Neural-network predictions for materials that may not exist (not first-principles results):

Task: estimate the ML-r2SCAN+U result for Ba₆ScCr(BO₃)₆ in R3̄.
Answer: conduction-band effective mass along c 9.3 m_0

Q: What does ML-DFT-r2SCAN give for LiHf₃ScO₉ in P2/m?
A: The net spin moment is 0.000 μ_B/atom.